Estimated by a model fitted to DFT

According to ML-estimated r²SCAN+rVV10, LiC(011) on a ScNiSb(110) substrate has a work of separation of 1.04 J/m².
According to ML-estimated r²SCAN+rVV10, Li$_{2}$Te(111) on a hexagonal ZnS(0001)A substrate has a work of separation of 0.38 J/m².
According to ML-estimated r²SCAN+rVV10, Ni$_{3}$Se$_{2}$(10$\bar{1}$1) on a Ti$_{3}$Al(0001) substrate has a work of separation of 3.01 J/m².
At the ML-estimated r²SCAN+rVV10 level, Mo(110) on a trigonal Si$_{3}$N$_{4}$(10$\bar{1}$0) substrate (remark: this method failed a lab check: work of separation) shows a work of separation of 3.68 J/m².
At the ML-estimated r²SCAN+rVV10 level, Fm-3m ZrN(100) on I4/mcm CuAl2(101) shows a work of separation of 1.79 J/m².
According to ML-estimated r²SCAN+rVV10, KLaO$_{2}$(0001) on a Sr$_{2}$PdO$_{3}$(001) substrate has a work of separation of 0.28 J/m².
At the ML-estimated r²SCAN+rVV10 level, Pt$_{2}$Si$_{3}$(0001) on a SrPd$_{5}$(10$\bar{1}$0) substrate shows a work of separation of 3.99 J/m².
According to ML-estimated r²SCAN+rVV10, fcc Co(111) on a Ba$_{2}$In$_{2}$O$_{5}$(100) substrate (remark: this method failed a lab check: work of separation) has a work of separation of 2.23 J/m².